Estimates, from a fitted model

For each compound: ML-estimated band gap [eV]; ML-estimated melting point [kelvin]; ML-estimated Debye temperature Θ_D [K]
KOMoN is 1.3 1460 405
GaSb2F15C5Cl4 (#14) is 4.4 340 177
SrTiMn3S9 is 1.2 1163 315
In2SnTe3 is 0.46 849 168
Sn0.85In0.15Bi2Te4 is 0.25 849 151
Ga1.18Sb0.82Te0.006 is 0.60 745 247
Al0.08In0.92N (#186) is 1.2 1674 402
SbCNI4O is 1.9 456 106
KScCu2Te3 is 0.79 1204 185
InGa4AgSe8 is 1.8 1207 219
SrCs0.16Li1.84Nb2O7 is 3.4 1610 490
SrZn0.5Mg0.5Si4O10 is 7.0 1610 529
Ba2Ti4O9F2 is 3.2 1780 447
WSe1.2S0.8 is 1.8 1601 239
Dy3Al0.5Si0.2Sn0.8S7 is 2.3 1522 285
Ge0.95Si0.05BaS3 is 3.0 1248 230
Pr2Te4S11 is 1.6 933 207
Sn3Co2Se3 is 0.35 1145 297
Ba2SnTe2O2 is 1.3 1313 183
Cs2MnH9 is 3.4 553 191
Cd5In4Se4S7 is 2.2 1246 193
Ca4Lu2Te2S5 is 2.5 1839 267
Sb3Os is 0.11 1415 268
Tb4GdMn4FeO17 is 1.7 1901 495
Ni6Se10Sn (P3121) is 0.32 1054 258
Cs1.9K0.1InAgBr6 (Fm-3m) is 2.4 804 145
RbNdSiS4 is 3.6 1341 226
Ni3TcCl2O4 is 2.1 1430 322